## Sn₃O₄ [P4₂/mbc], substitutional bromine impurity at the oxygen site, in the growth that favours it most
ML-r2SCAN with HSE06 band edges results
remark: further charges may be stable
ΔHf (EF = E_VBM + Eg/2): 1.72 eV

## Ca₀.₅Pb₀.₅Zr₀.₅Hf₀.₅O₃–SrₓPb₁₋ₓHfO₃ (x = 0.5) heterointerface, (001) orientation, at the in-plane lattice constant of PrScO₃
an ML model of a dielectric-dependent hybrid+SOC results
remark: this method failed a lab check
conduction-band offset (Sr₀.₅Pb₀.₅HfO₃ minus Ca₀.₅Pb₀.₅Zr₀.₅Hf₀.₅O₃): -0.59 eV

## PbNi₂Co₄Mn₄K₁₆ [C2/m]
ML-r2SCAN results
ħω_p: 1.33 eV

## Fe(110)/Ag₂BaSnS₄(010) Schottky contact
ML-r2SCAN+rVV10 with HSE06 band edges results
remark: this method failed a lab check
electron injection barrier: 0.97 eV